# Machine-learning estimates for known or invented materials (not calculations)

Calculations on LaTaN3 [Aem2, orthorhombic] with ML-r²SCAN yield an electronic part of the relative permittivity at the r²SCAN level of 9.5. With ML-r2SCAN+rVV10 with HSE06 band edges, we obtain for the point defect Mg_Ca in SrCa2P2 [P-3m1, trigonal] (growth conditions most conducive to defect formation) (remark: further charges may be stable) a defect formation enthalpy with the Fermi energy at midgap of 0.35 eV. With ML-r²SCAN, we obtain for MnAu6Zn [Pc, monoclinic] a plasma energy ħω_p of 5.51 eV. With ML-r²SCAN, we obtain for Mg3Rh4Ge [I4/mmm, tetragonal] a direction-averaged coefficient of linear thermal expansion (CLTE) at 300 K of 11.0 ppm/°C.